| formula | space group | theory | remark | result |
|---|---|---|---|---|
| a-Si15As13Sb39Te33 | - | ML-HSE | a learned potential made the glass | estimated bandgap energy with band tails omitted 1.31 eV |
| monoclinic Na5UO6 (010) surface | C2/m | ML-r²SCAN | - | ionization energy 4.18 eV |
| a-Si0.8La0.2O1.9/ML MoS2 insulator-semiconductor interface | - | ML-r2SCAN with hybrid band edges | a learned potential made the glass; this method failed a lab check | conduction band offset ΔE_c (positive if lower in MoS2) 3.01 eV |
| RuAl(110) coating on rutile-type GeO2(110) | - | ML-r2SCAN+rVV10 | this method failed a lab check | ideal work of separation (W_sep) 1.60 J/m² |
| orthorhombic Pt2MnAl | Fmmm | ML-r²SCAN | - | formation energy per atom -0.86 eV/atom |
| film of TaAs(001) on Ba3SiO5(112) | - | ML-r2SCAN+rVV10 with HSE06 band edges | this method failed a lab check | barrier height Φ_Bn 2.70 eV |
| In0.1875Ga0.8125As0.375Sb0.625/In0.875Al0.125P on GaSb(001) | - | ML-HSE06+SOC | this method failed a lab check | conduction band offset ΔE_c (positive if lower in In0.1875Ga0.8125As0.375Sb0.625) 0.15 eV |
| amorphous Si55Mg38Sr7 oxynitride with 35% N | - | ML-r²SCAN | a learned potential made the glass | estimated band gap including tail states 3.27 eV |
| triclinic C4H8CoO7 | P-1 | ML-HSE | - | estimated band gap 4.23 eV |
| tetragonal CaPdF4 | I-4m2 | ML-HSE | - | estimated band gap 3.46 eV |
| monoclinic SmMoO2As (010) surface | Pc | an ML model of the study of adsorption in HSE06+D4 (starting from r2SCAN's structures) | - | HSE06-D4 adsorption energy of CO -1.41 eV |
| orthorhombic Sr3O2Te | Immm | ML-r2SCAN+rVV10 | - | m_e* 0.43 m0 |